## interface of Al0.1875Ga0.8125As0.1875P0.8125 with AlxGa1−xP (x = 0.9375), (001) orientation, at the in-plane lattice constant of GaP
ML-HSE06 with spin–orbit coupling results
remark: this method failed a lab check
electron barrier from the first layer into the second: -0.47 eV

## interface of In0.0625Al0.5Ga0.4375As0.875P0.125 with InxGa1−xP (x = 0.125), (001) orientation, at the in-plane lattice constant of ZnSe0.9375Te0.0625
ML-HSE06 with spin–orbit coupling results
remark: this method failed a lab check
electron barrier from the first layer into the second: -0.19 eV

## interface of InxGa1−xAs (x = 0.625) with GaAs1−xPx (x = 0.125), (110) orientation, at the in-plane lattice constant of InP0.9375Sb0.0625
ML-HSE06 with spin–orbit coupling results
remark: this method failed a lab check
electron barrier from the first layer into the second: 0.07 eV

## interface of InAs1−xPx (x = 0.8125) with MgS1−xSex (x = 0.625), (001) orientation, at the in-plane lattice constant of InP
ML-HSE06 with spin–orbit coupling results
remark: this method failed a lab check
electron barrier from the first layer into the second: 0.92 eV

## In0.3125Ga0.6875As/In0.25Al0.75As0.875P0.125 on GaAs(001)
ML-HSE06 with spin–orbit coupling results
remark: this method failed a lab check
electron barrier from the first layer into the second: 0.47 eV

## interface of InxGa1−xAs (x = 0.8125) with AlAs1−xSbx (x = 0.25), (001) orientation, at the in-plane lattice constant of InP
ML-HSE06 with spin–orbit coupling results
remark: this method failed a lab check
electron barrier from the first layer into the second: 0.85 eV

## interface of In0.1875Ga0.8125As0.5625P0.4375 with InxAl1−xP (x = 0.5625), (001) orientation, at the in-plane lattice constant of GaAs
ML-HSE06 with spin–orbit coupling results
remark: this method failed a lab check
electron barrier from the first layer into the second: 0.15 eV

## interface of In0.3125Al0.5625Ga0.125Sb with In0.4375Al0.5625As0.25P0.75, (001) orientation, at the in-plane lattice constant of In0.3125Al0.6875Sb
ML-HSE06 with spin–orbit coupling results
remark: this method failed a lab check
electron barrier from the first layer into the second: -0.70 eV

## interface of ZnxCd1−xSe (x = 0.375) with ZnxCd1−xSe (x = 0.4375), (001) orientation, at the in-plane lattice constant of Zn0.625Cd0.375Se
ML-HSE06 with spin–orbit coupling results
remark: this method failed a lab check
electron barrier from the first layer into the second: 0.05 eV

## interface of InxAl1−xAs (x = 0.5) with HgxMg1−xSe (x = 0.3125), (001) orientation, at the in-plane lattice constant of GaSb
ML-HSE06 with spin–orbit coupling results
remark: this method failed a lab check
electron barrier from the first layer into the second: -0.13 eV

## GaAs/GaAs0.5Sb0.5 on InP(001)
ML-HSE06 with spin–orbit coupling results
remark: this method failed a lab check
electron barrier from the first layer into the second: 0.25 eV

## Zn0.1875Cd0.8125Te/ZnTe on CdTe(001)
ML-HSE06 with spin–orbit coupling results
remark: this method failed a lab check
electron barrier from the first layer into the second: 0.32 eV

## interface of In0.6875Ga0.3125As0.25P0.75 with InxGa1−xAs (x = 0.875), (001) orientation, at the in-plane lattice constant of In0.375Al0.625As
ML-HSE06 with spin–orbit coupling results
remark: this method failed a lab check
electron barrier from the first layer into the second: -0.43 eV

## interface of MgSe1−xTex (x = 0.8125) with CdxMg1−xTe (x = 0.75), (110) orientation, at the in-plane lattice constant of CdTe
ML-HSE06 with spin–orbit coupling results
remark: this method failed a lab check
electron barrier from the first layer into the second: -0.49 eV

## ZnS/Zn0.4375Cd0.5625Se on GaAs(001)
ML-HSE06 with spin–orbit coupling results
remark: this method failed a lab check
electron barrier from the first layer into the second: -0.66 eV

## In0.875Ga0.125As/Zn0.5625Mg0.4375S0.125Se0.875 on MgS0.875Se0.125(110)
ML-HSE06 with spin–orbit coupling results
remark: this method failed a lab check
electron barrier from the first layer into the second: 0.78 eV

## GaSb/In0.625Al0.25Ga0.125As0.6875Sb0.3125 on InAs(001)
ML-HSE06 with spin–orbit coupling results
remark: this method failed a lab check
electron barrier from the first layer into the second: -0.49 eV

## interface of Si1−xGex (x = 0.90625) with Si0.1875Ge0.6875Sn0.125, (110) orientation, at the in-plane lattice constant of Ge
ML-HSE06 with spin–orbit coupling results
remark: this method failed a lab check
electron barrier from the first layer into the second: -0.06 eV

## interface of InxGa1−xAs (x = 0.75) with InAs1−xSbx (x = 0.25), (001) orientation, at the in-plane lattice constant of GaSb
ML-HSE06 with spin–orbit coupling results
remark: this method failed a lab check
electron barrier from the first layer into the second: 0.06 eV

## interface of MgS1−xSex (x = 0.625) with In0.6875Ga0.3125As0.5P0.5, (001) orientation, at the in-plane lattice constant of Zn0.25Cd0.75Se
ML-HSE06 with spin–orbit coupling results
remark: this method failed a lab check
electron barrier from the first layer into the second: -1.04 eV

## interface of HgxZn1−xS (x = 0.5625) with InxAl1−xAs (x = 0.3125), (001) orientation, at the in-plane lattice constant of GaAs
ML-HSE06 with spin–orbit coupling results
remark: this method failed a lab check
electron barrier from the first layer into the second: 1.11 eV

## interface of AlAs1−xSbx (x = 0.9375) with In0.3125Al0.6875As0.375Sb0.625, (001) orientation, at the in-plane lattice constant of InAs
ML-HSE06 with spin–orbit coupling results
remark: this method failed a lab check
electron barrier from the first layer into the second: -0.17 eV

## Zn0.75Mg0.25Se/GaP on AlAs0.8125P0.1875(001)
ML-HSE06 with spin–orbit coupling results
remark: this method failed a lab check
electron barrier from the first layer into the second: -0.06 eV

## interface of In0.3125Ga0.6875As0.125Sb0.875 with GaSb, (001) orientation, at the in-plane lattice constant of InP
ML-HSE06 with spin–orbit coupling results
remark: this method failed a lab check
electron barrier from the first layer into the second: 0.27 eV

## interface of InxAl1−xAs (x = 0.75) with Al0.625Ga0.375As0.25Sb0.75, (001) orientation, at the in-plane lattice constant of GaAs
ML-HSE06 with spin–orbit coupling results
remark: this method failed a lab check
electron barrier from the first layer into the second: 0.39 eV

## interface of In0.75Ga0.25As0.625P0.375 with In0.8125Ga0.1875As0.5P0.5, (110) orientation, at the in-plane lattice constant of InP
ML-HSE06 with spin–orbit coupling results
remark: this method failed a lab check
electron barrier from the first layer into the second: 0.04 eV

## Al0.875Ga0.125As/In0.375Al0.625P on GaAs(001)
ML-HSE06 with spin–orbit coupling results
remark: this method failed a lab check
electron barrier from the first layer into the second: -0.16 eV

## interface of ZnTe with MgSe1−xTex (x = 0.5), (001) orientation, at the in-plane lattice constant of GaSb
ML-HSE06 with spin–orbit coupling results
remark: this method failed a lab check
electron barrier from the first layer into the second: -0.06 eV

## interface of ZnxCd1−xSe (x = 0.6875) with Zn0.5625Cd0.1875Mg0.25S0.3125Se0.6875, (001) orientation, at the in-plane lattice constant of GaSb
ML-HSE06 with spin–orbit coupling results
remark: this method failed a lab check
electron barrier from the first layer into the second: 0.26 eV

## interface of AlAs1−xSbx (x = 0.8125) with In0.25Al0.0625Ga0.6875As0.1875Sb0.8125, (001) orientation, at the in-plane lattice constant of Al0.9375Ga0.0625Sb
ML-HSE06 with spin–orbit coupling results
remark: this method failed a lab check
electron barrier from the first layer into the second: -0.61 eV

## interface of Zn0.75Cd0.25Se0.625Te0.375 with Hg0.375Zn0.625Se0.4375Te0.5625, (001) orientation, at the in-plane lattice constant of CdS0.5625Te0.4375
ML-HSE06 with spin–orbit coupling results
remark: this method failed a lab check
electron barrier from the first layer into the second: -0.41 eV

## In0.25Ga0.75As/InAs0.125P0.875 on GaSb(110)
ML-HSE06 with spin–orbit coupling results
remark: this method failed a lab check
electron barrier from the first layer into the second: 0.36 eV